Output of a DFT surrogate for known or invented materials

Crystal & Symmetry & Theory & Predicted energy gap [eV] \\
\hline
K2CoH6 & Pnnn & ML-HSE06 & 2.72 \\
BaYO(BO₃) & Pnma, orthorhombic & ML-HSE06 & 5.71 \\
sodium lanthanum disulfide (NaLaS₂) & I4₁/amd, tetragonal & ML-DD-r2SCANH with spin-orbit coupling & 3.83 \\
HgZn₃₈PtTe₄₀ & Pm, monoclinic & ML-HSE06 & 0.78 \\
Mg₈O₉ & R-3m, rhombohedral & ML-HSE06 & 5.63 \\
Y3SbP2Se3 & P21 & ML-HSE06 & 0.62 \\
NiRh₂F₉ & P321, trigonal & ML-HSE06 & 0.39 \\
HfNiPb & F-43m, cubic & ML-GW (G0W0@r2SCAN) & 0.48 \\
Mg₅Te₄S & P3m1, trigonal & ML-DD-RSH-CAM with spin-orbit coupling & 2.90 \\
K₂ZnSnBr₆ & R3, rhombohedral & ML-HSE06 & 3.10 \\
Nb₃InBi & I4/mmm, tetragonal & ML-HSE06 & 0.00 \\
Sr2Ti5Bi4B4O24 & P-31c & ML-DD-r2SCANH with spin-orbit coupling & 4.01 \\